Predictions of a model fitted to DFT for known or invented materials (not simulated directly):

ZrCu₂Se₃ (#11) was studied in ML-DFT-r2SCAN, where its electron band mass equals 0.81 mₑ. A nitrogen substitutional on oxygen (NO) in MgAl₂O₄ (magnesium aluminum oxide) (#14) was studied in ML-r2SCAN with HSE06 band edges (remark: further charges may be stable), where its transition level ε(+1/0) measured from the VBM equals 1.59 eV. Within ML-HSE06 + SOC, InGaAs (In fraction 0.5625)/Al₀.₈₇₅Ga₀.₁₂₅As₀.₇₅Sb₀.₂₅, pseudomorphic on GaSb(001) (remark: this method failed a lab check) is found to have a valence band offset ΔEv (positive if lower in Al₀.₈₇₅Ga₀.₁₂₅As₀.₇₅Sb₀.₂₅) of 0.11 eV. the trigonal BaSb₂O₆(101̄1)/monoclinic BiO₂(001) heterojunction was studied in ML-r2SCAN+rVV10 with HSE06 band edges, where its valence band offset ΔEv (positive if lower in BiO₂) equals -0.79 eV.